Machine-learning estimates, not calculations

| Formula | Theory | Remark | Work of separation [J/m^2] |
|---|---|---|---|
| Al-terminated Ti2AlN (0001)/Sc (0001) interface | estimated r2SCAN+rVV10 | this method has passed no lab check, and failed one on pairs that react | 3.01 |
| SmRh (100) (Pm-3m) on Cu (111) (Fm-3m) | estimated r2SCAN+rVV10 | - | 3.41 |
| Rh (111) (Fm-3m) on GaP (111)B (F-43m) | estimated r2SCAN+rVV10 | this method failed a lab check: work of separation | 3.44 |
| Li2CeP2 (10-11) (P-3m1) on Cu3PSe4 (010) (Pmn21) | estimated r2SCAN+rVV10 | - | 0.81 |
| N-terminated tungsten carbide-type TaN (0001)/Pt (001) interface | estimated r2SCAN+rVV10 | this method has passed no lab check, and failed one on pairs that react | 2.77 |
| HfIr3 (110) (Pm-3m) on NiSi2 (110) (Fm-3m) | estimated r2SCAN+rVV10 | - | 4.97 |
| P-421m BaTe3(100) on F-43m AgI(111)B | estimated r2SCAN+rVV10 | - | 0.36 |
| Pm-3n Mo3Ga(110) on P63/m Ti3Se4(10-10) | estimated r2SCAN+rVV10 | - | 2.75 |
| ThNi2 (10-10) (P6/mmm) on GaAs (110) (F-43m) | estimated r2SCAN+rVV10 | this method failed a lab check: work of separation | 3.19 |
| Sr-terminated SrSnO3 (010)/TiN (001) interface | estimated r2SCAN+rVV10 | this method failed a lab check: a work of adhesion's change between two substrates | 1.17 |
| HfMo2 (111) (Fd-3m) on SrSi6N8 (010) (Imm2) | estimated r2SCAN+rVV10 | this method failed a lab check: work of separation | 3.43 |
| Pm-3m YPt3(100) on I-4 ZnAl2Te4(100) | estimated r2SCAN+rVV10 | this method failed a lab check: work of separation | 2.32 |
| P6/mmm MgB2(10-11) on Fm-3m LiH(100) | estimated r2SCAN+rVV10 | this method failed a lab check: work of separation | 0.97 |
| Im-3m Mo(110) on Pm-3m SrTiO3(110) | estimated r2SCAN+rVV10 | this method failed a lab check: work of separation | 2.01 |
| Bi2OS2 (001) (P4/nmm) on InGaAs2 (001) (P-4m2) [zincblende (100)] | estimated r2SCAN+rVV10 | - | 0.58 |
| Nb3Te (100) (Pm-3n) on TiGa3 (001) (I4/mmm) | estimated r2SCAN+rVV10 | - | 3.31 |
| Pt (111) (Fm-3m) on Ba3V2O8 (0001) (R-3m) | estimated r2SCAN+rVV10 | this method failed a lab check: work of separation | 0.58 |
| SrO (110)/K (110) interface | estimated r2SCAN+rVV10 | this method failed a lab check: a work of adhesion's change between two substrates | 0.76 |
| MoB2 (10-11) (R-3m) on YSe (100) (Fm-3m) | estimated r2SCAN+rVV10 | - | 2.52 |
| Pd (100) (Fm-3m) on Pm (0001) (P63/mmc) | estimated r2SCAN+rVV10 | - | 4.35 |
| MoSi2 (001) (I4/mmm) on Sr3SnO (100) (Pm-3m) | estimated r2SCAN+rVV10 | - | 2.05 |
| ZrSi2 (021) (Cmcm) on BaBr2 (100) (Pnma) | estimated r2SCAN+rVV10 | this method failed a lab check: work of separation | 0.35 |
| HoRh (111) (Pm-3m) on Al (100) (Fm-3m) | estimated r2SCAN+rVV10 | - | 3.49 |
| NiSi2 (111) (Fm-3m) on BaTe (100) (Fm-3m) | estimated r2SCAN+rVV10 | this method failed a lab check: work of separation | 0.63 |
| Pb2OClF (010) (Cmme) on Cu2ZnSiTe4 (001) (I-42m) | estimated r2SCAN+rVV10 | - | 0.44 |
| InNbO4 (010) (P2/c) on ZnGa2Se4 (001) (I-4) | estimated r2SCAN+rVV10 | - | 0.86 |
| MoP (10-10) (P-6m2) on BaPdS2 (110) (Cmcm) | estimated r2SCAN+rVV10 | this method failed a lab check: work of separation | 0.65 |
| Os(0001) on Si-ended W5Si3(110) (W5Si3 structure) | estimated r2SCAN+rVV10 | this method has passed no lab check, and failed one on pairs that react | 4.17 |
| Ru (10-10) (P63/mmc) on PdGe (111) (Pnma) | estimated r2SCAN+rVV10 | - | 4.05 |
| Im-3m Na(111) on Fm-3m Pd(110) | estimated r2SCAN+rVV10 | - | 2.15 |
| Fm-3m Th(110) on Pm-3m Ca3BiN(110) | estimated r2SCAN+rVV10 | this method failed a lab check: work of separation | 1.11 |
| Mo-terminated Mo3Si (110)/Pt (001) interface | estimated r2SCAN+rVV10 | this method has passed no lab check, and failed one on pairs that react | 5.58 |